| Compound | Theory | Remark | n-type Schottky barrier [eV] |
|---|---|---|---|
| TaNi2 on SiGe(001) | ML-r2SCAN with HSE06 band edges | this method failed a lab check | 0.67 |
| O-terminated diamond (111)–MoNi4 interface | ML-r2SCAN with HSE06 band edges | this method failed a lab check | 3.75 |
| c-BN (001)–CrB2 interface | ML-r2SCAN with HSE06 band edges | this method failed a lab check | 2.96 |
| H-terminated diamond (001)–C49-TiSi2 interface | ML-r2SCAN with HSE06 band edges | this method failed a lab check | 4.84 |
| N-terminated diamond (111)–CoAl interface | ML-r2SCAN with HSE06 band edges | this method failed a lab check | 1.27 |
| AlN (10-10)–TiCu2Al interface | ML-r2SCAN with HSE06 band edges | this method failed a lab check | 2.51 |
| N-terminated diamond (001)–ZrRh3 interface | ML-r2SCAN with HSE06 band edges | this method failed a lab check | 3.31 |
| β-Ga2O3 (100)–YS interface | ML-r2SCAN with HSE06 band edges | this method failed a lab check | 0.11 |